Properties predicted by machine learning for materials that may not exist (not calculations):

| Crystal | Symmetry | Case | Method | Remark | Result |
|---|---|---|---|---|---|
| hexagonal AgPdTaYb | P-62m, #189 | (0001) surface | ML-DFT-r2SCAN | - | E_ads(O) from r2SCAN -2.42 eV |
| Bi(0001) on SnO2(110) (rutile structure) | - | - | ML-r2SCAN+rVV10 with HSE06 band edges | - | Schottky barrier Φ_n -0.47 eV |
| TiO2 | Pbca | Ga on Ti's site, in the growth that favours it most | ML-r2SCAN with HSE06 band edges | further charges may be stable | energy of defect formation with the Fermi level at the gap centre 0.62 eV |
| Sr–Zr–Si–Sb amorphous alloy (59 at.% Sr, 32 at.% Zr, 5 at.% Si and 4 at.% Sb) | - | - | ML-r2SCAN+rVV10 | a learned potential made the glass | elastic modulus 23.5 GPa |